At the ML-r²SCAN level, KPO3 in Pbcm (at 300 K) shows a κ<sub>lat</sub> without phonon-isotope scattering of 1.22 W m⁻¹ K⁻¹.